Estimates, from a fitted model

Columns: ML-estimated volume per atom [Å³]; ML-estimated compression modulus [GPa]; ML-estimated Debye temperature Θ_D [K]
Zn3Te2Br2, 28.5 26 173
Sr3Au11, 21.0 90 162
K$_{2}$CaSiO$_{4}$, 15.53 61 421
K3CuPSiO7, 15.03 47 361
La$_{3}$Fe$_{5}$O$_{12}$, 12.91 140 460
DyWB$_{4}$, 10.61 230 652
Tb$_{3}$B$_{7}$Rh, 11.81 170 578
InAgMg$_{2}$Te$_{4}$, 32.6 37 176
Zr$_{15}$Ta$_{3}$O$_{14}$, 13.78 190 445
Y$_{2}$(WO$_{4}$)$_{3}$, 16.74 45 281
Fe$_{7}$I$_{10}$O$_{18}$F$_{8}$, 16.38 40 246
Ge$_{3}$AuF$_{9}$, 15.78 20 186
IrCuS$_{2}$, 17.36 110 256
Tm$_{2}$Pd$_{2}$Al, 19.89 100 227
TlH$_{4}$C$_{7}$Cl$_{3}$O, 15.17 11 177
Sr$_{3}$In$_{2}$As$_{6}$H$_{6}$O$_{18}$, 13.54 44 302
Zr$_{2}$AgZnF$_{11}$, 14.46 55 307
P-1 NaP3H2O9, 11.90 31 405
Cmce CoH3CO5, 9.08 51 452
As$_{2.55}$Hg$_{2}$P$_{0.45}$I (C2/c, no. 15), 27.0 34 149
Cs$_{3}$PdCl$_{5}$ (Pbca, no. 61), 35.8 12 126
SrTe2H2O8, 12.29 61 343
SbH3CNOF9, 12.06 13 205
TmAg₃B₂O₆, 12.43 100 296
SrLaH$_{4}$O$_{2}$F$_{5}$ (Imma, no. 74), 11.30 47 330
La$_{2}$MnB$_{10}$, 10.63 180 738
Sr$_{2}$ZnBi$_{2}$, 33.3 37 180
Rb$_{10}$Ga$_{9}$H$_{25}$, 19.33 13 206
K$_{2}$SnC$_{6}$N$_{4}$Cl$_{6}$, 22.5 10 165
FeP$_{3.98}$As$_{0.02}$C$_{4}$O$_{10}$, 15.74 23 338
Sn6Na7F31, 15.05 29 282
Rb$_{12}$Mg$_{4}$P$_{6}$Se, 35.9 19 178